Estimated by a model fitted to DFT

Crystal	Theory	Remark	Work of separation [J/m²]
Ni(100) on an InP(110) substrate	surrogate r2SCAN+rVV10	this method failed a lab check: work of separation	3